| Compound | Space group | Functional | αel [Å³ per formula unit] |
|---|---|---|---|
| C₅H₁₀N₂O | Cc, monoclinic | ML-r2SCAN+U and HSE06 | 11.8 |
| C8H8Br2CoN2S2 | C2/c | ML-r2SCAN+rVV10 and HSE06 | 31.4 |
| Ba3 Cs2 S8 Sn2 | P-1, triclinic | ML-HSE | 56.2 |
| Cu2 Mg1 S4 Si1 | I-42m, tetragonal | ML-r²SCAN | 22.2 |
| LiZnBi2SbO8 | Pm | ML-r²SCAN | 22.5 |
| Au2 Ca1 O16 Se4 | C2/m, monoclinic | ML-HSE | 34.7 |
| Cs2LiNbS4 | P-1 | ML-r2SCAN and r2SCAN+rVV10 | 28.0 |
| Ba1 H2 Ni3 O10 V2 | R-3m, rhombohedral | ML-HSE | 24.7 |
| C₁₇H₁₅N₂O₂ | Cc, monoclinic | ML-r2SCAN and r2SCAN+rVV10 | 32.2 |
| SbTeAt | Pnma | ML-HSE | 20.8 |
| CuTaO3Cl | Pmc21 | ML-HSE | 11.1 |
| In1 Sc3 Te6 | Cmc2₁, orthorhombic | ML-r2SCAN and r2SCAN+rVV10 | 54.1 |
| Mg1 Se2 Zn1 | P3m1, trigonal | ML-HSE | 13.4 |
| Ag2 Bi3 Na1 S6 | I-42d, tetragonal | ML-HSE | 53.8 |
| NiCO₃·5H₂O | P1, triclinic | ML-HSE | 12.2 |
| Ag1 As1 Be2 S4 | Pmn2₁, orthorhombic | ML-r²SCAN | 23.4 |
| Be1 Hg1 S2 | Pbcn, orthorhombic | ML-HSE | 11.4 |
| LuMnO4 | P21/c | ML-r2SCAN+U and HSE06 | 9.5 |
| Au1 F21 Se3 Sn2 Sr3 | P2₁3, cubic | ML-r²SCAN | 38.5 |
| SrAgInSe3 | P21/m | ML-HSE | 24.6 |
| O13 Pt6 Rb2 | C2/m, monoclinic | ML-r²SCAN | 47.4 |
| Bi1 Rh1 Se3 | P3m1, trigonal | ML-HSE | 23.4 |
| Cs2Co3V2O8(OH)2 | C2/m | ML-r2SCAN+U and HSE06 | 28.2 |
| As1 Be2 N3 | Cmc2₁, orthorhombic | ML-r²SCAN | 6.8 |